Surrogate-model predictions for materials that may not exist (not simulated directly)

crystal & space group & method & DOS at E_F [per eV per atom] \\
\hline
CuMnTeS & R3m, no. 160 & ML-DFT (r2SCAN) & 0.49 \\